Machine-learning estimates, not calculations

Within ML-predicted HSE06, I migration by the interstitial mechanism in In2O3 in Ia-3 (bixbyite, charge -1) is found to have a kinetic barrier to long-range diffusion of 1.66 eV.
Within estimated HSE06, B on Zr's site next to Cd on Zr's site in monoclinic ZrO2 is found to have a binding energy of the -1 complex of 1.19 eV.
A sodium atom at an interstitial site next to an extra, interstitial sodium atom in wurtzite GaN was studied in ML-HSE06, where its binding energy at E_F = mid-gap equals -0.31 eV.
Within ML-predicted HSE06, the nearest-neighbour configuration of one Ni atom in an interstitial position and Ti at a site normally held by Hf in monoclinic HfO2 (remark: shallow levels aren't counted) is found to have a +1/0 ionization level above the VBM of 3.16 eV.
A complex of Lu in place of one Al atom and a Nb atom occupying an Al site in alpha-Al2O3 was studied in ML-HSE06, where its binding energy evaluated at the valence band's top equals -0.21 eV.
Within ML-HSE06, Pd on the Si sublattice immediately neighbouring O substituting for C in 4H-SiC is found to have a binding energy (positive if they attract) (O_C(0) + Pd_Si(-2) → O_C–Pd_Si(-2)) of 1.88 eV.
As in place of one N atom paired with Y in place of one Al atom in wurtzite AlN was studied in ML-HSE06, where its equilibrium binding energy at mid-gap equals -0.19 eV.